Note: every value here is a machine-learned estimate of the named method's result; none was calculated or measured. Some random noise has been added.

The ML-HSE06 number for the pairing energy (isolated neutral defects minus neutral pair, positive if bound) of a single S interstitial trapped at the Si monovacancy in α-quartz SiO2 is 8.4 eV.
For the Ru_i defect as a nearest neighbour of the Zn-on-W substitution in bulk 2H-WSe2, the neutral complex binding energy expected from ML-HSE06 is 3.3 eV.
Method: ML-HSE06; property: pair stabilization energy (energy saved by combining two neutral defects into a neutral complex); structure: CaF2 (Fm-3m) with Se at a site normally held by F sitting right next to Cl substituting for F; value: 0.4 eV.
The predicted neutral binding energy (referenced to the two isolated neutral defects, positive if pairing is favoured) for a single Hf interstitial and Hf at an interstitial site side by side in SnO (P4/nmm), using ML-HSE06, is 0.01 eV.
In ML-HSE06, the neutral-pair binding energy (positive when the pair is more stable than its separate neutral parts) associated with interstitial Zr adjacent to Te at a site normally held by C in SiC (F-43m) is -0.6 eV.
With ML-HSE06, the defect-pair binding energy for the H_O substitutional defect next to S on the O sublattice in Y2O3 (remark: all defects neutral) is about 0.0 eV.
At the ML-HSE06 level, the binding energy (cost of moving the two defects far apart, all species neutral) for one Hf atom adsorbed on the sheet and Zr substituting for Te in adjacent positions in the monolayer MoTe2 lattice is 1.16 eV.
The ML-HSE06 functional places the association energy (energy released on pairing, with all species neutral) for a complex of the H-on-As substitution and an interstitial Pt atom at nearest-neighbour separation in In0.5Ga0.5As, with In and Ga in alternate (001) planes (the real alloy is mostly random) at 1.90 eV.
In the case of a complex of a vacancy left by a missing O atom and interstitial Ru at nearest-neighbour separation in CeO2 (Fm-3m), the pair dissociation energy (energy needed to split the neutral pair into isolated neutral defects) from ML-HSE06 is 1.8 eV.
In the case of a vacancy left by a missing Se atom in the first coordination shell of a single Sb atom replacing W in monolayer WSe2, the binding energy (neutral pair relative to its separate neutral parts, positive if bound) from ML-HSE06 is 1.8 eV.
The defect-defect binding energy that ML-HSE06 assigns to a single Se vacancy adjacent to Ni substituting for W in bulk 2H-WSe2 (remark: all defects neutral) is 1.2 eV.
Within ML-HSE06, the defect-pair binding energy for a defect pair in GaAs (F-43m) with an extra Zr atom between lattice sites next to one Mn atom in an interstitial position (remark: all defects neutral) comes to 1.73 eV.
For interstitial W as a nearest neighbour of one W atom in place of a host Ga atom in InGaAs2 (P-4m2), ML-HSE06 gives the binding energy (separated minus paired, all defects neutral) as 1.43 eV.
Density functional theory with ML-HSE06 puts the pair binding energy for an empty Ga lattice site directly beside the Sb_In substitutional defect in In0.5Ga0.5As, with In and Ga in alternate (001) planes (the real alloy is mostly random) (remark: all defects neutral) at 1.66 eV.
